# Predictions of a model fitted to DFT for known or invented materials

At the ML-HSE06 + SOC level, Hg0.1875Zn0.8125S0.8125Te0.1875/ZnSe, pseudomorphic on Si0.25Ge0.75(001) (remark: this method failed a lab check) shows a conduction band offset ΔE_c (positive if lower in the first layer) of 0.4 eV.
At the ML-HSE06 + SOC level, In0.3125Al0.6875N/GaN, pseudomorphic on Al0.875Ga0.125N(10−10) (remark: this method failed a lab check) shows a conduction band offset ΔE_c (positive if lower in the first layer) of 0.3 eV.
According to ML-HSE06 + SOC, GaAs/Al0.4375Ga0.5625As, pseudomorphic on AlAs0.6875P0.3125(001) (remark: this method failed a lab check) has a conduction band offset ΔE_c (positive if lower in the first layer) of 0.3 eV.
According to ML-HSE06 + SOC, Al0.5Ga0.5P/ZnSe, pseudomorphic on GaP(001) (remark: this method failed a lab check) has a conduction band offset ΔE_c (positive if lower in the first layer) of 0.1 eV.
According to ML-HSE06 + SOC, Zn0.4375Cd0.5625Se/Cd0.25Mg0.75S0.625Se0.375, pseudomorphic on InP(001) (remark: this method failed a lab check) has a conduction band offset ΔE_c (positive if lower in the first layer) of 0.7 eV.
At the ML-HSE06 + SOC level, Al0.0625Ga0.9375As/Hg0.0625Mg0.9375S, pseudomorphic on ZnS0.125Se0.875(001) (remark: this method failed a lab check) shows a conduction band offset ΔE_c (positive if lower in the first layer) of 0.1 eV.
At the ML-HSE06 + SOC level, AlAs0.3125Sb0.6875/ZnTe, pseudomorphic on In0.375Ga0.625As(001) (remark: this method failed a lab check) shows a conduction band offset ΔE_c (positive if lower in the first layer) of 0.4 eV.
At the ML-HSE06 + SOC level, AlAs0.4375Sb0.5625/Hg0.4375Cd0.5625S, pseudomorphic on GaSb(110) (remark: this method failed a lab check) shows a conduction band offset ΔE_c (positive if lower in the first layer) of -1.4 eV.
According to ML-HSE06 + SOC, MgSe/CdS on ZnTe(001) (remark: this method failed a lab check) has a conduction band offset ΔE_c (positive if lower in the first layer) of -1.2 eV.
At the ML-HSE06 + SOC level, GaAs/Si0.03125Ge0.96875 on Si0.25Ge0.75(001) (remark: this method failed a lab check) shows a conduction band offset ΔE_c (positive if lower in the first layer) of 0.0 eV.
According to ML-HSE06 + SOC, Al0.25Ga0.75As0.6875P0.3125/GaAs0.9375P0.0625, pseudomorphic on GaP(001) (remark: this method failed a lab check) has a conduction band offset ΔE_c (positive if lower in the first layer) of 0.0 eV.
At the ML-HSE06 + SOC level, InAs0.5P0.5/In0.6875Al0.3125As, pseudomorphic on GaSb(001) (remark: this method failed a lab check) shows a conduction band offset ΔE_c (positive if lower in the first layer) of 0.2 eV.
At the ML-HSE06 + SOC level, CdS0.75Te0.25/Al0.875Ga0.125Sb on AlSb(001) (remark: this method failed a lab check) shows a conduction band offset ΔE_c (positive if lower in the first layer) of 1.2 eV.
According to ML-HSE06 + SOC, In0.625Al0.375P/Al0.3125Ga0.6875As0.875P0.125, pseudomorphic on Si0.03125Ge0.96875(110) (remark: this method failed a lab check) has a conduction band offset ΔE_c (positive if lower in the first layer) of 0.1 eV.
At the ML-HSE06 + SOC level, Hg0.5Mg0.5Se/HgS, pseudomorphic on GaSb(110) (remark: this method failed a lab check) shows a conduction band offset ΔE_c (positive if lower in the first layer) of -0.8 eV.
At the ML-HSE06 + SOC level, Zn0.1875Mg0.8125Se/In0.5Al0.5As, pseudomorphic on InP(001) (remark: this method failed a lab check) shows a conduction band offset ΔE_c (positive if lower in the first layer) of -0.3 eV.
At the ML-HSE06 + SOC level, AlAs0.6875Sb0.3125/GaSb, pseudomorphic on InP(110) (remark: this method failed a lab check) shows a conduction band offset ΔE_c (positive if lower in the first layer) of -0.1 eV.
At the ML-HSE06 + SOC level, GaAs/Hg0.125Cd0.875S0.6875Se0.3125, pseudomorphic on AlAs(110) (remark: this method failed a lab check) shows a conduction band offset ΔE_c (positive if lower in the first layer) of -0.6 eV.
According to ML-HSE06 + SOC, Zn0.6875Cd0.3125Se/Hg0.3125Cd0.6875S, pseudomorphic on Zn0.75Cd0.25Se(001) (remark: this method failed a lab check) has a conduction band offset ΔE_c (positive if lower in the first layer) of -0.8 eV.
At the ML-HSE06 + SOC level, Ge0.90625Sn0.09375/Si0.15625Ge0.84375, pseudomorphic on Si0.25Ge0.75(001) (remark: this method failed a lab check) shows a conduction band offset ΔE_c (positive if lower in the first layer) of 0.1 eV.
According to ML-HSE06 + SOC, ZnSe0.4375Te0.5625/InAs0.25P0.75 on In0.3125Ga0.6875As(110) (remark: this method failed a lab check) has a conduction band offset ΔE_c (positive if lower in the first layer) of -0.7 eV.
According to ML-HSE06 + SOC, GaAs/In0.4375Al0.25Ga0.3125P, pseudomorphic on GaAs0.875P0.125(001) (remark: this method failed a lab check) has a conduction band offset ΔE_c (positive if lower in the first layer) of 0.2 eV.
According to ML-HSE06 + SOC, InAs/GaP0.375Sb0.625, pseudomorphic on GaSb(001) (remark: this method failed a lab check) has a conduction band offset ΔE_c (positive if lower in the first layer) of 0.7 eV.
According to ML-HSE06 + SOC, In0.625Ga0.375As/InAs0.375P0.625, pseudomorphic on InAs0.5625P0.4375(001) (remark: this method failed a lab check) has a conduction band offset ΔE_c (positive if lower in the first layer) of 0.2 eV.